ML-DFT-r2SCAN gives Y2IrO6 in P321 a G of 44 GPa.
ML-DFT-r2SCAN gives the BaSnS(210) surface in P4/nmm, No. 129 a specific surface energy of 0.3 J/m².